ML-r2SCAN and PBEsol+U predicts that orthorhombic MnSb2S4 has a strongest infrared line of 138 cm-1.

ML-r2SCAN meta-GGA gives V5TiC4 (C2/m, monoclinic) an elastic constant (C13) of 145 GPa.

ML-r2SCAN meta-GGA predicts that BaAg3S8 (R-3, rhombohedral) has a least unscreened plasma energy over polarisations of 1.9 eV.

ML-r2SCAN+rVV10 gives PbTlFrCl4 (I4mm, tetragonal) an electron mass (in the ab plane) of 0.3 m_e.

ML-r2SCAN meta-GGA predicts that SbFe4Co (F-43m, cubic) has a states at the Fermi level of 0.7 per eV per atom.

ML-r2SCAN meta-GGA predicts that Sn6Cu3Zn3Hf (P312, trigonal) has an elastic constant (C44) of 30 GPa.

ML-r2SCAN meta-GGA gives ZrV2W5 (P-3m1) a cohesive energy of 6.9 eV/atom.

ML-r2SCAN+rVV10 gives a ZrMo2(111)/cubic ZrO2(110) junction a shortest distance across of 2.1 Å.